# Approximate values from a learned model for known or invented materials (not simulated directly)

- 56ZnO-44WO₃ glass (mol%): ML-r2SCAN+rVV10 (remark: a learned potential made the glass) formation energy -2.01 eV/atom
- MnCrF₆ (C2/c, #15): ML-r2SCAN+U electron effective mass 3.7 m_e
- Pb₃Se₂S (Pnma, #62), As-for-S substitution (AsS): ML-r2SCAN+rVV10 with HSE06 band edges (remark: further charges may be stable) transition level above valence band (0/-1) 0.01 eV
- film of orthorhombic NaAlF₄(010) on rhombohedral AlF₃(01-12): ML-r2SCAN+rVV10 (remark: this method failed a lab check) work of separation 0.36 J/m²
- Cd₆TeSe₃ClF₃ (C2/c, #15): ML-r2SCAN+rVV10 estimated band gap 1.36 eV
- Mg₃Pt₂N (P4₁32, #213), neutral N vacancy defect (VN), N-rich regime: ML-r2SCAN meta-GGA formation energy 1.65 eV
- In₃SnN (Pm-3m, #221), Inᵢ migration, path: the easiest: ML-r2SCAN on a learned potential's paths migration barrier 0.30 eV
- Ca5Au3 on Si(001): ML-r2SCAN with HSE06 band edges (remark: this method failed a lab check) electron barrier 0.22 eV
- amorphous W70Al26Ca4: ML-r2SCAN meta-GGA (remark: a learned potential made the glass) density 13.77 g/cm³
- SrHfO₃–K₀.₅Na₀.₅TaO₃ heterointerface grown on SrZrO₃(001): an ML model of a dielectric-dependent hybrid + SOC (remark: this method failed a lab check) electron barrier from the first layer into the second -2.27 eV
- 52.7Ta₂O₅-47.3HfO₂ glass (mol%): ML-r2SCAN+rVV10 (remark: a learned potential made the glass) Young's modulus 105 GPa
- 89.5TiO₂-6.1Y₂O₃-4.4Al₂O₃ glass (mol%): ML-r2SCAN+rVV10 (remark: a learned potential made the glass) formation energy -3.38 eV/atom
- Tl₃YTe₃(001) slab (P2₁/m, #11): ML-r2SCAN+rVV10 ionization potential 4.22 eV
- Ga₄Cu₉Ge₃B₆ (I4mm, #107): ML-r2SCAN meta-GGA formation energy 0.07 eV/atom
- Cs₂RbK₂LiSb₂ (R-3m, #166): ML-r2SCAN+rVV10 hole mass 2.34 m_e
- fcc palladium, dilute Co solute: ML-r2SCAN meta-GGA heat of solution from its element -0.13 eV
- film of orthorhombic Ge₂ON₂(110) on cubic CaF₂(111): ML-r2SCAN+rVV10 with HSE06 band edges valence offset (film less substrate) 3.04 eV
- In₁₀C₃N₆ (R3m, #160), neutral N vacancy defect (VN), N-rich regime: ML-r2SCAN meta-GGA formation energy 0.07 eV
- SnGePbSe3 (P-3m1): ML-r2SCAN+rVV10 bulk modulus 44.4 GPa
- Sr₇ScMnZn₁₄N₁₆ (P-3m1, #164): ML-r2SCAN meta-GGA electronic permittivity by r2SCAN 7.77
- Ga₃₀Ge₁₀Te₆₀ glass: ML-HSE06 hybrid DFT (remark: a learned potential made the glass) estimated gap without tail states 1.56 eV
- amorphous Sc42Ta28Se23Y7 oxide: ML-HSE06 hybrid DFT (remark: a learned potential made the glass) estimated gap with tail states 4.61 eV
- Cu2MnGeSe4 (Pmn21), (010) surface, from the bulk band edges: ML-HSE06 hybrid DFT ionization potential 5.56 eV
- InGaAs (In fraction 0.125)–AlGaSb (Al fraction 0.1875) heterointerface grown on Hg₀.₃₁₂₅Mg₀.₆₈₇₅S(001): ML-HSE06 + SOC (remark: this method failed a lab check) electron barrier from the first layer into the second 0.49 eV